Values estimated by a neural network for known or invented materials.

Formula, Functional, Remark, Threshold-voltage change (ΔV_TH) [V]
amorphous SiO2–HfO2 dielectric stack incorporating a layer of Lu–Be–O with cation fractions of 75% Lu and 25% Be, ML-r2SCAN, a learned potential made the glass; this method failed a lab check; the HfO2 is largely crystalline, -0.20